Machine-learning estimates, not calculations

4H-SiC, complex of oxygen at the carbon position and tin at the carbon position by ML-HSE06 (remark: shallow levels aren't counted) => E(2+/0) - E_VBM 1.84 eV
β-Si3N4, complex of a lithium interstitial defect and a lithium interstitial defect by estimated HSE06 (remark: shallow levels aren't counted) => E(0/2-) - E_VBM 5.55 eV